A fitted model's guesses for real and hypothetical materials

Calculations on K4Rb12GeRu3O16 (space group No. 15) (at 300 K) with ML-DFT (r2SCAN) yield an isotopically pure lattice thermal conductivity of 0.7 W/(m K).